Neural-network predictions for known or invented materials (not calculations).

amorphous Lu36P36Te28 oxide | ML-r²SCAN+rVV10 (remark: a learned potential made the glass) | energy of formation: -2.56 eV atom⁻¹
yttrium hafnium oxynitride glass (Hf/(Y+Hf) = 0.38, N/(N+O) = 0.42) | ML-r²SCAN+rVV10 (remark: a learned potential made the glass) | energy of formation: -2.88 eV atom⁻¹
glassy Fe<sub>0.73</sub>Co<sub>0.11</sub>P<sub>0.16</sub> | ML-DFT-r2SCAN (remark: a learned potential made the glass) | energy of formation: -0.07 eV atom⁻¹
amorphous B37H46N17 at 2.489 g/cm³ | ML-r²SCAN+rVV10 (remark: a learned potential made the glass) | energy of formation: -0.16 eV atom⁻¹
amorphous Nb59Ni23Si18 oxide | ML-r²SCAN+rVV10 (remark: a learned potential made the glass) | energy of formation: -2.70 eV atom⁻¹
Al<sub>0.62</sub>Na<sub>0.26</sub>Nb<sub>0.12</sub>O<sub>1.36</sub> glass | ML-r²SCAN+rVV10 (remark: a learned potential made the glass) | energy of formation: -2.99 eV atom⁻¹
amorphous Sr66Au28Al6 oxide | ML-r²SCAN+rVV10 (remark: a learned potential made the glass) | energy of formation: -2.43 eV atom⁻¹
amorphous Sr80P20 oxide | ML-r²SCAN+rVV10 (remark: a learned potential made the glass) | energy of formation: -3.08 eV atom⁻¹
glassy Co<sub>0.48</sub>Fe<sub>0.27</sub>B<sub>0.25</sub> | ML-DFT-r2SCAN (remark: a learned potential made the glass) | energy of formation: -0.01 eV atom⁻¹
As<sub>0.08</sub>Te<sub>0.34</sub>Se<sub>0.58</sub> glass | ML-r²SCAN+rVV10 (remark: a learned potential made the glass) | energy of formation: 0.07 eV atom⁻¹
Ge<sub>0.15</sub>Sb<sub>0.16</sub>Se<sub>0.69</sub> glass | ML-r²SCAN+rVV10 (remark: a learned potential made the glass) | energy of formation: -0.15 eV atom⁻¹
amorphous Si44Al28Y15Zr13 | ML-DFT-r2SCAN (remark: a learned potential made the glass) | energy of formation: -0.34 eV atom⁻¹
amorphous Ge37Si26Se25Te12 | ML-r²SCAN+rVV10 (remark: a learned potential made the glass) | energy of formation: -0.01 eV atom⁻¹
amorphous W44Sn24Mg18Hf14 oxide | ML-r²SCAN+rVV10 (remark: a learned potential made the glass) | energy of formation: -2.42 eV atom⁻¹
glassy Fe<sub>0.63</sub>Co<sub>0.03</sub>B<sub>0.34</sub> | ML-DFT-r2SCAN (remark: a learned potential made the glass) | energy of formation: -0.04 eV atom⁻¹
Hf<sub>0.74</sub>H<sub>0.26</sub> glass (density 1.919 g/cm³) | ML-r²SCAN+rVV10 (remark: a learned potential made the glass) | energy of formation: -0.16 eV atom⁻¹
amorphous Si55Co45 oxynitride with 38% N | ML-r²SCAN+rVV10 (remark: a learned potential made the glass) | energy of formation: -1.78 eV atom⁻¹
amorphous Si80Mo20 oxynitride with 32% N | ML-r²SCAN+rVV10 (remark: a learned potential made the glass) | energy of formation: -2.17 eV atom⁻¹
amorphous Si65B13Al12Ti10 oxide | ML-r²SCAN+rVV10 (remark: a learned potential made the glass) | energy of formation: -2.96 eV atom⁻¹
glassy Fe<sub>0.64</sub>Ba<sub>0.36</sub> | ML-DFT-r2SCAN (remark: a learned potential made the glass) | energy of formation: 0.13 eV atom⁻¹
amorphous Nb91Y9 oxide | ML-r²SCAN+rVV10 (remark: a learned potential made the glass) | energy of formation: -2.93 eV atom⁻¹
Si<sub>0.65</sub>Ti<sub>0.35</sub>O<sub>2</sub> glass | ML-r²SCAN+rVV10 (remark: a learned potential made the glass) | energy of formation: -3.05 eV atom⁻¹
Ag<sub>0.73</sub>Ge<sub>0.04</sub>Te<sub>0.23</sub> glass | ML-r²SCAN+rVV10 (remark: a learned potential made the glass) | energy of formation: 0.03 eV atom⁻¹
glassy Fe<sub>0.68</sub>Si<sub>0.15</sub>B<sub>0.17</sub> | ML-DFT-r2SCAN (remark: a learned potential made the glass) | energy of formation: -0.05 eV atom⁻¹